crystal & space group & method & distance to the next conduction band [eV] \\
\hline
LiBaAs & P-6m2, no. 187 & ML-r2SCAN+rVV10 & 1.6 \\
Sr(NH3)2Br2 & C2/m, no. 12 & ML-r2SCAN+rVV10 & 1.4 \\
ZnSiGeO5 & P63mc, no. 186 & ML-DFT (r2SCAN) & 1.5 \\
LiCdInP2 & P-4m2, no. 115 & ML-DFT (r2SCAN) & 0.9 \\
Ca2OClF & Cmme, no. 67 & ML-DFT (r2SCAN) & 0.8 \\
Al(NH3)2Br3 & P31c, no. 159 & ML-r2SCAN+rVV10 & 1.6 \\
C8H20BiCuCl5N & P-1 & ML-r2SCAN+rVV10 & 0.0 \\
AcAlO3 & Imma & ML-DFT (r2SCAN) & 0.6 \\